HgZnSi2P4 [I-4] was studied in ML-r2SCANh, where its static k value equals 12.4.